ML estimates for real and hypothetical materials (not calculations)

ZnAl(0001) (P-3m1) | ML-r²SCAN | workfunction 4.2 eV
Nb2InP (P-4m2) | ML-r²SCAN | predicted bandgap energy 0.0 eV
Tl(NO3)2 (P1) | ML-HSE06 | predicted bandgap energy 3.5 eV
amorphous P97N3 oxide | ML-r2SCAN+rVV10 (remark: a learned potential made the glass) | volumetric mass density 2.6 g/cm^3